Rough figures, taken from calculations and perturbed at random

Task: estimate the approximate HSE06 result for the Sb_Ge-Si_Ge pair in germanium.
Answer: complex binding energy with E_F at mid-gap -0.08 eV

Task: estimate the approximate HSE06 result for a complex of strontium substituting for hafnium and tungsten in place of one hafnium atom in HfZrO4 (Pc) (an ordered alloy) (remark: some electrons of Sr_Hf–W_Hf(-5) may be the host's own; Sr_Hf–W_Hf(-5) may not be converged; some electrons of Sr_Hf–W_Hf(-6) may be the host's own; Sr_Hf–W_Hf(-6) may not be converged).
Answer: transition level above valence band (-5/-6) 5.17 eV

Task: estimate the approximate HSE06 result for C on Ga's site next to C on Ga's site in wurtzite GaN (P63mc).
Answer: E_C − ε(-1/-2) 0.08 eV

Task: estimate the approximate r2SCAN result for the interstitial Cr atom in charge state +3 in monoclinic HfO2 (unpaired electrons: 3).
Answer: energy barrier for diffusion (excluding formation) (along [1 0 1]) 2.24 eV

Task: estimate the approximate HSE06 result for C at a N site beside C in place of one N atom in orthorhombic Si2N2O.
Answer: +2/0 ionization level above the VBM 0.67 eV

Task: estimate the approximate r2SCAN result for the interstitial Sb atom in the +1 charge state in zinc-blende CdTe (remark: The search reached its limit of time before it had tried every likely hop, so a lower path is likelier than usual).
Answer: long-range migration barrier (in all three dimensions) 0.37 eV

Task: estimate the approximate HSE06 result for Mg on Si's site next to P on Si's site in β-Si3N4.
Answer: transition level above valence band (-1/-3) 5.07 eV

Q: What does approximate r2SCAN give for Co migration by the interstitial mechanism in La2O3 (P-3m1) (hexagonal, charge 0, unpaired electrons: 1)?
A: The diffusion barrier (within the (0 0 1) plane) is 0.06 eV.

Q: What does approximate HSE06 give for the nearest-neighbour configuration of a single Te atom replacing As and a single Te atom replacing As in zinc-blende GaAs (F-43m)?
A: The fixed-charge binding energy for Te_As(+1) + Te_As(+1) → Te_As–Te_As(+2) is -0.35 eV.

Task: estimate the approximate r2SCAN result for the interstitial Mn atom with charge +3 in YOF (R-3m) (rhombohedral, unpaired electrons: 4) (remark: r2SCAN's barrier changed by +0.32 eV from the smaller supercell to the larger, so it may not be converged in the cell's size; In r2SCAN a form with the displaced host atom further from the guest, or the host further rearranged, lies up to 0.4 eV below the lowest compact form; In r2SCAN the search met a form with two or more host atoms on other elements' sites, 2.9 eV under the path's top; The r2SCAN search in 96 sites also met a path whose top is at only about 2.0 eV; The lowest form's or the saddle's largest moves, in the smaller cell and then in HSE06, add up to over 0.8 Å, so HSE06's value is less sure).
Answer: migration enthalpy (within the (0 0 1) plane) 2.65 eV

Task: estimate the approximate HSE06 result for a single N interstitial immediately neighbouring Ge at a site normally held by Al in wurtzite AlN.
Answer: binding energy of the pair in charge state +1 0.45 eV

Q: What does approximate r2SCAN give for Ag(Ta) diffusing via V(Ta) in Ta (bcc)?
A: The rate-limiting migration barrier (in all three dimensions) is 0.54 eV.

Q: What does approximate HSE06 give for a vacancy on the Y site beside N substituting for O in cubic Y2O3 (Ia-3) (remark: the host may rearrange around v_Y(+2); a lower state of v_Y(+2) may be missing)?
A: The complex binding energy with E_F at the host's own trapped hole's level is 3.52 eV.

Q: What does approximate HSE06 give for interstitial lithium beside a germanium atom occupying a silicon site in α-quartz SiO2 (P3221) (remark: the host may rearrange around Li_i(-1))?
A: The binding energy associated with Ge_Si(0) + Li_i(-1) → Ge_Si–Li_i(-1) is 2.88 eV.

Task: estimate the approximate r2SCAN result for Zn interstitial, q = +2 in bulk hexagonal BN.
Answer: energy barrier for diffusion (excluding formation) (within the (0 0 1) plane) 0.65 eV

Q: What does approximate HSE06 give for a Ti atom occupying a Mg site paired with a H atom at an interstitial site in rock-salt MgO?
A: The complex binding energy for total charge +2 is -0.18 eV.

Q: What does approximate r2SCAN give for Ru(i) [+2] in bixbyite Sc2O3 (remark: At the highest saddle the closed shell isn't the lowest electronic state; If the spin changes on the way, to 2 unpaired electrons, the barrier in r2SCAN could be as low as 3.01 eV; If the spin changes on the way, to 2 unpaired electrons, the barrier in HSE06 could be as low as 3.08 eV)?
A: The migration barrier (in all three dimensions) is 3.28 eV.

Task: estimate the approximate HSE06 result for a nearest-neighbor pair of a Sb vacancy and a Si_Sb substitution in zinc-blende GaSb (F-43m) (remark: Si_Sb–v_Sb(-2) can rearrange into a lower defect; the host may rearrange around Si_Sb–v_Sb(-2); Si_Sb–v_Sb can rearrange into a lower defect).
Answer: transition level above valence band (0/-2) 1.1 eV

Task: estimate the approximate r2SCAN result for interstitial F [+1] in Si (Fd-3m) (diamond-cubic) (remark: At the lowest form or the saddle a carrier is only weakly bound, and spreads over much of the supercell).
Answer: migration barrier (in all three dimensions) 1.59 eV

Q: What does approximate r2SCAN give for interstitial Be atoms in charge state +2 in ZnTe (zinc-blende)?
A: The rate-limiting migration barrier (in all three dimensions) is 0.72 eV.

Task: estimate the approximate HSE06 result for the nearest-neighbour configuration of C substituting for P and a single P vacancy in zinc-blende InP.
Answer: transition level above valence band (+2/0) 0.68 eV

Task: estimate the approximate r2SCAN result for interstitial Ti diffusion in C (Fd-3m) (diamond-cubic, charge 0).
Answer: long-range migration barrier (in all three dimensions) 1.44 eV

Q: What does approximate r2SCAN give for interstitial W in the +6 charge state in Ga2O3 (C2/m) (β-phase) (remark: r2SCAN's barrier changed by +0.30 eV from the smaller supercell to the larger, so it may not be converged in the cell's size; The r2SCAN search in 90 sites also met a path whose top is at only about 1.7 eV)?
A: The rate-limiting migration barrier (along [0 1 0]) is 1.92 eV.

Q: What does approximate HSE06 give for substitutional Zn on the Ga site and the Zn-on-Ga substitution on neighbouring sites in InGaZnO4 (P2/m) (an ordered alloy)?
A: The +1/0 thermodynamic level below the CBM is 2.66 eV.